# Properties predicted by machine learning (not calculations)

ML-r2SCANh gives Ba3ZnSe4 (P-43m, cubic) an ion-clamped dielectric constant of 4.7.
ML-r2SCAN meta-GGA gives Sn3Rh2S3 (R-3, rhombohedral) an average lattice thermal conductivity κ_L at room temperature without isotope scattering (Boltzmann transport equation, r2SCAN) of 10 W m⁻¹ K⁻¹.
ML-HSE06 on a learned potential's paths gives migration of the Tl vacancy in Na5Sr2MgTlS7 (P21/m, monoclinic) (ion charge: 2, path: the easiest) a migration energy barrier of 1.3 eV.
ML-HSE06 with spin–orbit coupling predicts that the interface of Ga0.875Al0.125Sb with In0.125Ga0.875As0.625Sb0.375 on InP(001) (remark: this method failed a lab check) has a valence-band offset (Al0.125Ga0.875Sb minus In0.125Ga0.875As0.625Sb0.375) of 0.4 eV.